Learned estimates of DFT results for known or invented materials (not first-principles results)

We ran ML-r2SCAN+rVV10 on the (010) surface of CsSb15Br48 (Cm) and found that its surface energy per unit area is 0.17 J/m2.
We ran ML-r2SCAN+rVV10 on a (201)-oriented surface of tetragonal MgCoSb (P4/nmm) and found that its surface energy per unit area is 1.11 J/m2.
When a (01-18)-oriented surface of rhombohedral Ag7Cr4O16 (R-3m) is calculated with ML-DFT (r2SCAN), the surface energy per unit area is 0.36 J/m2.
We ran ML-DFT (r2SCAN) on the (010) surface of Sc6Cu2Al (Immm) and found that its surface energy per unit area is 1.46 J/m2.
We ran ML-r2SCAN+rVV10 on a (11-22)-oriented surface of trigonal Mg3Sb2 (P31m) and found that its surface energy per unit area is 0.60 J/m2.
We ran ML-r2SCAN+rVV10 on a (010)-oriented surface of orthorhombic SrSnTe (Pca21) and found that its surface energy per unit area is 0.43 J/m2.
When a (0001)-oriented surface of trigonal La2Pt6Al (P-3m1) is calculated with ML-DFT (r2SCAN), the surface energy per unit area is 1.21 J/m2.
When the (10-14) surface of Ba5I2(TeO6)(AsO4)2 (R-3m) is calculated with ML-DFT (r2SCAN), the surface energy per unit area is 0.45 J/m2.
We ran ML-r2SCAN+rVV10 on a (-111)-oriented surface of triclinic C20H18N4 (P-1) and found that its surface energy per unit area is 0.12 J/m2.
We ran ML-DFT (r2SCAN) on the (112) surface of LaRu7 (I4/mmm) and found that its surface energy per unit area is 1.89 J/m2.
We ran ML-DFT (r2SCAN) on a (001)-oriented surface of triclinic K6BaBe2Se6 (P-1) and found that its surface energy per unit area is 0.25 J/m2.
We ran ML-DFT (r2SCAN) on a (100)-oriented surface of triclinic AlCu6RuO7 (P1) and found that its surface energy per unit area is 0.82 J/m2.